Neural-network predictions for possibly hypothetical materials (not first-principles results).

the InGaP (In fraction 0.125)–GaAsP (P fraction 0.75) heterointerface, strained to GaAs (001) was studied in ML-HSE06 with spin–orbit coupling (remark: this method failed a lab check), where its CBO (GaAs0.25P0.75 − In0.125Ga0.875P) equals 0.00 eV.
Zn0.875Mg0.125Se/ZnSe on Si(110) was studied in ML-HSE06 with spin–orbit coupling (remark: this method failed a lab check), where its CBO (ZnSe − Zn0.875Mg0.125Se) equals 0.00 eV.
Within ML-HSE06 with spin–orbit coupling, the InGaAs (In fraction 0.5)–In0.1875Ga0.8125As0.8125P0.1875 heterointerface, strained to Al0.75Ga0.25P (001) (remark: this method failed a lab check) is found to have a CBO (In0.1875Ga0.8125As0.8125P0.1875 − In0.5Ga0.5As) of 0.33 eV.
Within ML-HSE06 with spin–orbit coupling, the In0.9375Ga0.0625As0.125P0.875–In0.0625Ga0.9375As0.5625Sb0.4375 heterointerface, strained to InAs0.9375P0.0625 (110) (remark: this method failed a lab check) is found to have a CBO (In0.0625Ga0.9375As0.5625Sb0.4375 − In0.9375Ga0.0625As0.125P0.875) of 0.02 eV.